Output of a DFT surrogate for real and hypothetical materials (not first-principles results).

When a C-for-Se substitution (CSe) in CsAs$_2$Se$_3$ [#62] is calculated with ML-HSE (remark: further charges may be stable), the (0/1-) charge transition level above the VBM is 1.0 eV.

We ran ML-r2SCAN+rVV10 with HSE06 band edges on Au(111)/CaO(001) (rock salt structure) and found that its Schottky barrier Φ$_n$ is 3.6 eV.

We ran ML-GGA-PBEsol on a (221) slab of Pt$_2$Ga$_3$Si [#224] and found that its γ$_{surf}$ is 1.2 J/m².

When a (103) slab of Zr$_3$RuAsO$_5$ [#129] is calculated with ML-r²SCAN, the workfunction is 3.7 eV.

We ran an ML model of a dielectric-dependent hybrid+SOC on the KSbO$_3$/BiSc$_x$Lu$_{1-x}$O$_3$ (x = 0.5) interface grown on KNbO$_3$(001) (remark: this method failed a lab check) and found that its conduction-band edge of BiSc$_{0.5}$Lu$_{0.5}$O$_3$ above that of KSbO$_3$ is 3.3 eV.

We ran ML-r2SCAN+rVV10, quasi-harmonic to first order on HfZr$_7$Ti [#10] and found that its average linear CTE at 300 K (r2SCAN) is 7 10⁻⁶/K.

We ran ML-GGA-PBEsol on YCu$_2$Al [#225] and found that its bulk resistivity at room temperature is 24 μΩ cm.

When NaLiSrS$_2$ [#156] is calculated with ML-DD-r2SCANH with spin-orbit coupling, the predicted E$_{gap}$ is 5.0 eV.

We ran ML-r²SCAN on Ba$_3$Gd$_2$(CO$_3$)$_5$F$_2$ [#12] (at T = 300 K) and found that its lattice thermal conductivity without isotope scattering is 1.3 W/m-K.

When Ti$_2$O(PO$_4$)$_2$ [#2] is calculated with ML-r²SCAN, the electron band mass is 15 mₑ.

When LaWO$_4$Br [#12] is calculated with ML-r²SCAN, the hole effective mass m$_h$* is 1.3 mₑ.

We ran ML-r2SCAN+rVV10 on AgCuBr$_2$ [#8] and found that its predicted E$_{gap}$ is 1.1 eV.

When Immm V$_3$B$_4$(001) on top of P4$_2$/mnm SnO$_2$(101) is calculated with ML-r2SCAN+rVV10 with HSE06 band edges (remark: this method failed a lab check), the Schottky barrier Φ$_n$ is -0.2 eV.

We ran ML-r2SCAN+rVV10 on Pnma GeS(100) with a Fm$\bar{3}$m Pt(111) overlayer (remark: this method failed a lab check) and found that its W$_{sep}$ is 1.7 J/m².

We ran ML-r2SCAN, quasi-harmonic to first order on TiB [#118] and found that its average linear CTE at 300 K (r2SCAN) is 6 10⁻⁶/K.

We ran ML-r²SCAN on Sc$_5$O$_8$ [#36] and found that its predicted E$_{gap}$ is 0.6 eV.